Machine-learning estimates, not calculations

Crystal, Space group, Case, Theory, Remark, Result
4H-SiC, -, antisite carbon on the silicon sublattice adjacent to an iodine atom occupying a carbon lattice site (CSi–IC), ML-HSE06 hybrid DFT, shallow levels aren't counted, (2+/+) double donor level below the conduction band 1.37 eV
diamond (C), -, boron on a lattice site adjacent to zinc on a lattice site (BC–ZnC), ML-predicted HSE06 hybrid DFT, shallow levels aren't counted, (2-/3-) triple acceptor level below the conduction band 0.03 eV
wurtzite AlN, P6₃mc, oxygen atom occupying a nitrogen lattice site adjacent to a phosphorus atom occupying an aluminum lattice site (ON–PAl), ML-estimated HSE06 hybrid DFT, shallow levels aren't counted, (-/3-) transition level below the conduction band 0.28 eV
c-Si, -, sodium on a lattice site adjacent to phosphorus on a lattice site (NaSi–PSi), ML-estimated HSE06 hybrid DFT, shallow levels aren't counted, (+/0) donor level below the conduction band 0.96 eV
α-Al2O3, R-3c, Hf on Al's site next to Se on O's site, ML-HSE06 hybrid DFT, shallow levels aren't counted, (-/2-) double acceptor level below the conduction band 0.2 eV
wurtzite GaN, P6₃mc, arsenic atom occupying a gallium lattice site adjacent to a hydrogen interstitial (As_Ga–Hᵢ), estimated HSE06 hybrid DFT, shallow levels aren't counted, (3+/+) transition level below the conduction band 1.86 eV
zinc-blende GaAs, -, germanium atom occupying a gallium lattice site adjacent to a sodium interstitial (Ge_Ga–Naᵢ), ML-estimated HSE06 hybrid DFT, shallow levels aren't counted, (2+/0) transition level below the conduction band 0.16 eV
beta-Ga₂O₃, C2/m, carbon atom occupying an oxygen lattice site adjacent to a vacant gallium site (CO–VGa), estimated HSE06 hybrid DFT, shallow levels aren't counted, (4+/3+) transition level below the conduction band 2.58 eV